Estimates for ideal, clean interfaces

| Formula | Method | Remark | Work of separation [J/m²] |
|---|---|---|---|
| Al(111)/Si$_{2}$CN$_{4}$(100) stack | ML-r2SCAN+rVV10 | this method failed a lab check: work of separation | 1.3 |
| barium hexafluorostannate (10$\bar{1}$0) (R$\bar{3}$) on erbium oxyselenide (01$\bar{1}$1) (P$\bar{3}$m1) | ML-r2SCAN+rVV10 | - | 0.6 |
| Pt(100)/BaCu$_{2}$Se$_{2}$(101) stack | ML-r2SCAN+rVV10 | this method failed a lab check: work of separation | 2.5 |
| P63/mmc YSF(10-10) on R-3c Al2O3(0001) | ML-r2SCAN+rVV10 | - | 0.8 |